1. cubic SrSc2S4 in #227: ML-DFT-r2SCAN (remark: without LO-TO splitting) highest phonon wavenumber at q = 0 (without LO–TO splitting) 361 cm^-1
2. rhombohedral SrLaMgAsO6 in #146: ML-DFT-HSE06 optical dielectric constant 3.81
3. amorphous Sc0.8Ti0.2O1.6 on 4H-SiC: ML-r²SCAN with hybrid band edges (remark: a learned potential made the glass; this method failed a lab check) ΔEc (barrier for electrons) 0.18 eV
4. AlTiNS2 in P-3m1: ML-DFT-HSE06 predicted electronic band gap 0.53 eV
5. monoclinic LiMo2O4I2Br3(111) in #15: ML-r²SCAN+rVV10 surface energy γ 0.19 J/m^2
6. hexagonal Sc6AlSi2 in #189: ML-DFT-r2SCAN predicted electronic band gap 0.00 eV
7. SiO2/HfO2 (amorphous, oxide dipole layer with V/Zr = 50/50): ML-DFT-r2SCAN (remark: a learned potential made the glass; this method failed a lab check; the HfO2 is largely crystalline) shift in threshold voltage -0.164 V
8. Mn2VIr5 in R-3m: ML-DFT-r2SCAN predicted electronic band gap 0.00 eV